Estimates for ideal, clean interfaces

Compound	Theory	Remark	Interface separation energy [J m-2]
fcc gold(111)/orthorhombic Cu₂SnTe₃(010) junction	surrogate r²SCAN+rVV10	-	0.92
monoclinic Ni₃Sn₄(001)/emplectite BiCuS₂(001) junction	surrogate r²SCAN+rVV10	this method failed a lab check: work of separation	1.07
Fm-3m Pd(111) on P4/nmm LaCuOSe(100)	surrogate r²SCAN+rVV10	this method failed a lab check: work of separation	1.72
Fm-3m Al(110) on Pm-3m PrHg(111)	surrogate r²SCAN+rVV10	-	2.09
hexagonal thulium(0001)/orthorhombic diniobium carbide (201) junction	surrogate r²SCAN+rVV10	-	3.69
cubic FeNi₃(100)/orthorhombic dimolybdenum carbide (111) junction	surrogate r²SCAN+rVV10	-	4.39
L12 NbIr₃(110)/tetragonal trinickel phosphide (110) junction	surrogate r²SCAN+rVV10	-	3.85
monoclinic lead sesquioxide (101̄)/tetragonal lanthanum oxybromide (001) junction	surrogate r²SCAN+rVV10	-	0.28
cubic ZrRh₃(111)/hexagonal hafnium diboride (0001) junction	surrogate r²SCAN+rVV10	-	5.58
oP₁₀-CrB₄(101)/α-NdB₃O₆(101̄) junction	surrogate r²SCAN+rVV10	this method failed a lab check: work of separation	0.91
orthorhombic hafnium monosilicide (110)/γ-AgI(110) junction	surrogate r²SCAN+rVV10	this method failed a lab check: work of separation	1.13
P63/m Ti3Se4(11-20) on P42/mnm CrO2(101)	surrogate r²SCAN+rVV10	-	1.23